According to ML-r2SCAN+rVV10, FeScSe3 (Cmc21) has an estimated band gap of 0.51 eV.
According to ML-r2SCAN, LaCuGa (P-62m) has an estimated band gap of 0.00 eV.
At the ML-r2SCAN+rVV10 level, Ag6H5F (I4mm) shows an estimated band gap of 0.00 eV.
According to ML-r2SCAN, MoTc2Si (Ama2) has an estimated band gap of 0.00 eV.
According to ML-r2SCAN+U, CsLa2P6O18 (C2/m) has an estimated band gap of 0.00 eV.
According to ML-r2SCAN, Ca2ZnCoCu20 (P-3m1) has an estimated band gap of 0.00 eV.
According to ML-r2SCAN+rVV10, CsGaTe2 (I-42d) has an estimated band gap of 1.73 eV.
According to ML-r2SCAN, Pd2Ag2Mg3 (I4/mmm) has an estimated band gap of 0.00 eV.
According to ML-r2SCAN+rVV10, CsKAgBr3 (P21/m) has an estimated band gap of 2.93 eV.
At the ML-r2SCAN level, RaSiO3 (C2/c) shows an estimated band gap of 4.89 eV.
According to ML-optB86b-vdW, CuGaHfS4 (P4122) has an estimated band gap of 0.20 eV.
At the ML-r2SCAN level, Rh2Pd5Si (Pbam) shows an estimated band gap of 0.00 eV.
According to ML-r2SCAN, Yb2AuIn8 (P4/mmm) has an estimated band gap of 0.00 eV.
According to ML-r2SCAN, SrInSn4 (Cmmm) has an estimated band gap of 0.00 eV.
According to ML-r2SCAN, Y2TeO6 (P42/mnm) has an estimated band gap of 3.55 eV.
At the ML-r2SCAN level, GaO2 (P42nm) shows an estimated band gap of 1.50 eV.
At the ML-r2SCAN level, Ho18Mg5Ni14Sb10 (P-62m) (remark: 4f levels left out) shows an estimated band gap of 0.00 eV.
At the ML-r2SCAN level, PtGa2Al8 (C2/m) shows an estimated band gap of 0.00 eV.
According to ML-r2SCAN, Zr2IrRh4Se2 (Fmmm) has an estimated band gap of 0.00 eV.
At the ML-r2SCAN+rVV10 level, CeScSeF4 (P4/nmm) shows an estimated band gap of 0.64 eV.
At the ML-r2SCAN level, Sc3N5 (P4/mmm) shows an estimated band gap of 0.00 eV.
According to ML-r2SCAN, Hf3Ir2 (P4/mmm) has an estimated band gap of 0.00 eV.
At the ML-r2SCAN+rVV10 level, C14H8Fe4Zn6 (P-1) shows an estimated band gap of 1.21 eV.
At the ML-r2SCAN+rVV10 level, Ac2GeS5 (P21/c) shows an estimated band gap of 2.60 eV.